| compound | functional | remark | electron barrier [eV] |
|---|---|---|---|
| Cd on AlN(10-10) | ML-r2SCAN with HSE06 band edges | this method failed a lab check | 2.77 |
| Ni2Ga3/β-Ga2O3(100) | ML-r2SCAN with HSE06 band edges | this method failed a lab check | 0.41 |
| VSn2/diamond(110) | ML-r2SCAN with HSE06 band edges | this method failed a lab check | 4.21 |
| MoB/CdSe(0001) | ML-r2SCAN with HSE06 band edges | this method failed a lab check | -0.34 |
| TaC/CdTe(001) | ML-r2SCAN with HSE06 band edges | this method failed a lab check | 0.29 |
| Au3Cu/3C-SiC(110) | ML-r2SCAN with HSE06 band edges | this method failed a lab check | 0.49 |
| InBi on AlAs(110) | ML-r2SCAN with HSE06 band edges | this method failed a lab check | 1.09 |
| Sc5Si3/InAlAs2(001) | ML-r2SCAN with HSE06 band edges | this method failed a lab check | 0.34 |